Estimates for ideal, clean interfaces

- BaMg<sub>2</sub>Bi<sub>2</sub> (10-11) [P-3m1]/CuAlS<sub>2</sub> (101) [I-42d]: ML-estimated r²SCAN+rVV10 work of separation 0.65 J/m²
- Pm-3m NdZn(100) on Fm-3m ThN(111): ML-estimated r²SCAN+rVV10 work of separation 2.45 J/m²
- Ir (100) [Fm-3m]/Pd<sub>2</sub>B (101) [Pnnm]: ML-estimated r²SCAN+rVV10 work of separation 4.59 J/m²
- Al (111) [Fm-3m]/Ca<sub>3</sub>Ti<sub>2</sub>O<sub>7</sub> (110) [Cmc2<sub>1</sub>]: ML-estimated r²SCAN+rVV10 (remark: this method failed a lab check: work of separation) work of separation 0.97 J/m²